Output of a DFT surrogate for materials that may not exist:

## GdBa3Te4 [Pmmm, No. 47]
ML-r2SCAN meta-GGA results
E-modulus: 51 GPa

## Ti4Sb2BiP [P-3m1, No. 164]
ML-r2SCAN meta-GGA results
E-modulus: 151 GPa

## SnSrBa3O6 [R-3c, No. 167]
ML-r2SCAN meta-GGA results
E-modulus: 119 GPa

## Rh5Zn2Al5Y2 [Cmmm, No. 65]
ML-r2SCAN meta-GGA results
E-modulus: 164 GPa